Compound; Space group; Case; Functional; Result
TaHfMgN3; R3m, rhombohedral; Ta/Mg site exchange, charge: 0; ML-DFT-r2SCAN; energy to exchange two nearby atoms 0.54 eV
ScAuZnGa; F-43m; (110) surface; ML-DFT-r2SCAN; work function 4.26 eV
WBiLa2N5; P1, triclinic; -; ML-DFT-r2SCAN; predicted band gap 1.79 eV
NaSe; P-3m1, trigonal; -; ML-r2SCAN and r2SCAN+rVV10; static permittivity 7.8